According to ML-r2SCAN+rVV10, a bilayer of CaHCl (remark: this method failed a lab check) has a work of separation of 0.363 J/m².
At the ML-r2SCAN+rVV10 level, a bilayer of Na2Sn(OTl)6 (remark: this method failed a lab check) shows a work of separation of 0.348 J/m².
At the ML-r2SCAN+rVV10 level, bilayer ZrNI (remark: this method failed a lab check) shows a work of separation of 0.261 J/m².
At the ML-r2SCAN+rVV10 level, a bilayer of MnSb2Te4 (remark: this method failed a lab check) shows a work of separation of 0.314 J/m².
At the ML-r2SCAN+rVV10 level, a bilayer of NbReTe4 (remark: this method failed a lab check) shows a work of separation of 0.347 J/m².
At the ML-r2SCAN+rVV10 level, bilayer TaNiTe5 (remark: this method failed a lab check) shows a work of separation of 0.347 J/m².
At the ML-r2SCAN+rVV10 level, a bilayer of MnSiSe3 (remark: this method failed a lab check) shows a work of separation of 0.262 J/m².
At the ML-r2SCAN+rVV10 level, bilayer SnPHO3 (remark: this method failed a lab check) shows a work of separation of 0.320 J/m².
According to ML-r2SCAN+rVV10, bilayer La2ClI2 (remark: this method failed a lab check) has a work of separation of 0.210 J/m².
According to ML-r2SCAN+rVV10, a bilayer of FeBi2Te4 (remark: this method failed a lab check) has a work of separation of 0.311 J/m².
According to ML-r2SCAN+rVV10, a bilayer of AgC2H3O3 (remark: this method failed a lab check) has a work of separation of 0.369 J/m².
According to ML-r2SCAN+rVV10, a bilayer of TaSe2 (remark: this method failed a lab check) has a work of separation of 0.359 J/m².
At the ML-r2SCAN+rVV10 level, a bilayer of FeC2N2S2 (remark: this method failed a lab check) shows a work of separation of 0.217 J/m².
At the ML-r2SCAN+rVV10 level, a bilayer of ScOBr (remark: this method failed a lab check) shows a work of separation of 0.213 J/m².
According to ML-r2SCAN+rVV10, bilayer FeCl3 (remark: this method failed a lab check) has a work of separation of 0.192 J/m².
According to ML-r2SCAN+rVV10, a bilayer of LaOI (remark: this method failed a lab check) has a work of separation of 0.257 J/m².